Surrogate-model predictions

ML-HSE06 predicts that the (Pt_Si + V_Si) complex in 4H-SiC has a binding energy (positive if they attract) (Pt_Si(+1) + v_Si(0) → Pt_Si–v_Si(+1)) of 1.03 eV. ML-estimated HSE06 predicts that the (S_O + Y_Zr) complex in ordered Hf0.5Zr0.5O2 (Pc) (chemically ordered alloy) has a binding energy (positive if they attract) (S_O(+2) + Y_Zr(-1) → S_O–Y_Zr(+1)) of 0.49 eV. ML-HSE06 gives the (As_O + Li_i) complex in monoclinic ZrO2 (P21/c) a binding energy (positive if they attract) (As_O(-1) + Li_i(+1) → As_O–Li_i(0)) of 0.5 eV. ML-estimated HSE06 gives the (Li_Zn + Cr_i) complex in wurtzite ZnO (P63mc) a binding energy (positive if they attract) (Li_Zn(-1) + Cr_i(+3) → Li_Zn–Cr_i(+2)) of 2.36 eV. ML-estimated HSE06 predicts that the (C_O + Cu_Hf) complex in monoclinic HfO2 (P21/c) has a binding energy (positive if they attract) (C_O(+4) + Cu_Hf(-2) → C_O–Cu_Hf(+2)) of 4.41 eV. ML-predicted HSE06 gives the (S_Ge + Cu_i) complex in diamond-cubic Ge a binding energy (positive if they attract) (S_Ge(0) + Cu_i(+1) → S_Ge–Cu_i(+1)) of 0.79 eV. estimated HSE06 predicts that Ga on Al's site next to Sn on Al's site in alpha-Al2O3 (R-3c) has a binding energy (positive if they attract) (Fermi level at the valence band's top) of -0.13 eV. estimated HSE06 gives Ti on Si's site next to interstitial vanadium (V, which isn't a vacancy) in β-Si3N4 (P63/m) a binding energy (positive if they attract) (Ti_Si(-1) + vanadium_i(+1) → Ti_Si–vanadium_i(0)) of 1.59 eV.